Estimates from a network trained on simulations for known or invented materials.

When Mg2P3Sr2 (space group C2/m) is calculated with ML-r2SCAN+rVV10, the VB1–VB2 splitting is 0.469 eV.